crystal; symmetry; method; E_onset (direct absorption, α = 1/μm) [eV]
F6 I1 Sb1 Se6; P2/c, #13; ML-r2SCAN+rVV10 shifted to the HSE06 gap; 2.37
YCl3; P63/m; ML-r2SCAN shifted to the HSE06 gap; 6.05
Bi2CuO4 (copper bismuth oxide); Cmce, #64; ML-r2SCAN shifted to the HSE06 gap; 2.90
Ag1 As1 S2 Sn1; Cmc2_1, #36; ML-r2SCAN shifted to the HSE06 gap; 1.27
Ga1 Na1 Se5 Zn3; P2_13, #198; ML-r2SCAN+rVV10 shifted to the HSE06 gap; 2.47
K1 Li1 S1; P4/nmm, #129; ML-r2SCAN+rVV10 shifted to the HSE06 gap; 4.26
Ba1 Bi2 F8; C2/m, #12; ML-r2SCAN shifted to the HSE06 gap; 6.08
Ba2 Ce1 O6 Pd1; Fm-3m, #225; ML-r2SCAN shifted to the HSE06 gap; 3.35
Fe1 O4 Tl3; Imm2, #44; ML-r2SCAN+U shifted to the HSE06 gap; 2.22
C6H6AgI3O4; P2_1/c, #14; ML-r2SCAN+rVV10 shifted to the HSE06 gap; 3.43
La2GeO4Te; Pbcm; ML-r2SCAN shifted to the HSE06 gap; 2.86
C5H9Cl5MoSO2; P1; ML-r2SCAN+rVV10 shifted to the HSE06 gap; 2.23
Bi2 O5 Zr1; P4_122, #91; ML-r2SCAN+rVV10 shifted to the HSE06 gap; 3.76
As1 Sr1; R3c, #161; ML-r2SCAN+rVV10 shifted to the HSE06 gap; 1.66
Li1 Mn1 Sc1 Te3; Cmcm, #63; ML-r2SCAN+rVV10 shifted to the HSE06 gap; 1.73
Ga22H30MgP4O12; I-4; ML-r2SCAN+rVV10 shifted to the HSE06 gap; 3.78
Zn4TeS3; Pmn21; ML-r2SCAN+rVV10 shifted to the HSE06 gap; 2.90
Cl2 F4 Se1 Tl2; I4/mmm, #139; ML-r2SCAN shifted to the HSE06 gap; 3.78
Na2OsF7; P-3; ML-r2SCAN shifted to the HSE06 gap; 3.84
Ba3 Fe2 Mo1 O6 S3; P2_1, #4; ML-r2SCAN+U shifted to the HSE06 gap; 2.43
Ag2GeF6 (silver hexafluorogermanate); P-31m, #162; ML-r2SCAN shifted to the HSE06 gap; 4.52
Cl1 O3 Sr1; P2_1/m, #11; ML-r2SCAN shifted to the HSE06 gap; 2.04
Bi1 H2 La1 O2; P2_1/m, #11; ML-r2SCAN shifted to the HSE06 gap; 3.41
Cl6 Ge1 In1 Rb1; F-43m, #216; ML-r2SCAN shifted to the HSE06 gap; 4.02
B6 Ga1 O18 Sc1 Sr6; R-3, #148; ML-r2SCAN+rVV10 shifted to the HSE06 gap; 6.93
Ag1 Au1 Mo2 O12 Te2; P-31c, #163; ML-r2SCAN shifted to the HSE06 gap; 2.16
As1 F1 O2; Cc, #9; ML-r2SCAN shifted to the HSE06 gap; 4.50
Li(H2CrO4)3(HCrO4); P1; ML-r2SCAN+rVV10 shifted to the HSE06 gap; 4.00
Ac1 S4 Ta1; I4_1/amd, #141; ML-r2SCAN+rVV10 shifted to the HSE06 gap; 3.26
Cl4 Cs2 F2 Pd1; C2/m, #12; ML-r2SCAN+rVV10 shifted to the HSE06 gap; 3.11
Cs1 F4 H2 Tl1; I422, #97; ML-r2SCAN+rVV10 shifted to the HSE06 gap; 6.26
C4 La5 N9; Pbcm, #57; ML-r2SCAN shifted to the HSE06 gap; 2.48